# A fitted model's guesses for materials that may not exist

ML-HSE06 run on Mg₃S₂F₂ [P2₁/c, #14] finished: index of refraction (n) = 1.87
ML-r2SCAN, of the electrons alone, at long wavelengths run on BiKTe₂ [Fdd2, #43] finished: index of refraction (n) = 3.33
ML-r2SCANh, of the electrons alone, at long wavelengths run on Cu₂SiS₃ [Cc, #9] finished: index of refraction (n) = 2.63
ML-HSE06, on the structure from r2SCAN+U, of the electrons alone, at long wavelengths run on CuNiO2 [C2/m] finished: index of refraction (n) = 2.32
ML-r2SCAN run on MnPS3 [P21/c] finished: index of refraction (n) = 2.36
ML-r2SCAN and r2SCAN+rVV10 run on MgAlIn3Cu4S5O4 [P-1] finished: index of refraction (n) = 2.60
ML-r2SCAN run on AgZnRhF6 [P-31c] finished: index of refraction (n) = 1.70
ML-HSE06 run on Cr₄FeAgS₈ [F-43m, #216] finished: index of refraction (n) = 3.09
ML-r2SCANh, of the electrons alone, at long wavelengths run on MgAl2GeN4 [I-42m] finished: index of refraction (n) = 2.09
ML-HSE06 run on Ca₃Ba₃SiGeO₁₀ [P2₁, #4] finished: index of refraction (n) = 1.78
ML-r2SCAN and r2SCAN+rVV10 run on PtSiS₄ [C2/m, #12] finished: index of refraction (n) = 3.03
ML-HSE06 run on SrSiP₂ [I-42d, #122] finished: index of refraction (n) = 2.86
ML-PBE0, of the electrons alone, at long wavelengths run on TaNiF₇ [P2₁/m, #11] finished: index of refraction (n) = 1.503
ML-HSE06 run on AgGaTe₂O₈ [C2/m, #12] finished: index of refraction (n) = 1.94
ML-r2SCAN and HSE06 run on BeLi₃KP₆H₈ [C222₁, #20] finished: index of refraction (n) = 2.00
ML-HSE06 run on NaMgRhF6 [P-31c] finished: index of refraction (n) = 1.463
ML-r2SCAN run on Sr3Si6O9N4 [P4/mbm] finished: index of refraction (n) = 1.73
ML-HSE06 run on Ag₂Y₂Te₃Se [Cm, #8] finished: index of refraction (n) = 2.96
ML-r2SCANh, of the electrons alone, at long wavelengths run on Ti₄Co₃Na₅O₁₂ [I-42d, #122] finished: index of refraction (n) = 2.10
ML-HSE06 run on ReCsO₄ [Pnma, #62] finished: index of refraction (n) = 1.577
ML-r2SCAN run on WSr₃O₅ [P-43m, #215] finished: index of refraction (n) = 2.07
ML-HSE06 run on Sn₂MgCa₂O₇ [P222, #16] finished: index of refraction (n) = 1.86
ML-r2SCAN run on TaIrO₄ [I4₁md, #109] finished: index of refraction (n) = 2.78
ML-HSE06 run on TaScCa₂O₆ [Fm-3m, #225] finished: index of refraction (n) = 2.01
ML-r2SCAN run on CaSr₂Ge₂O₇ [P-42₁m, #113] finished: index of refraction (n) = 1.71
ML-HSE06 run on Li₂CN₂ [I4/mmm, #139] finished: index of refraction (n) = 1.629
ML-r2SCAN run on BiNiTm [F-43m, #216] finished: index of refraction (n) = 4.47
ML-HSE06 run on DyAu3Fe4O12 [Im-3] finished: index of refraction (n) = 2.58
ML-HSE06 run on MgSrCaTeO₆ [F-43m, #216] finished: index of refraction (n) = 1.83
ML-r2SCAN and HSE06 run on AgCuVF₈ [R-3, #148] finished: index of refraction (n) = 1.77
ML-r2SCAN+U and HSE06 run on RhNbF6 [P-1] finished: index of refraction (n) = 1.73
ML-HSE06 run on RuMgLaBaO₆ [Pc, #7] finished: index of refraction (n) = 2.23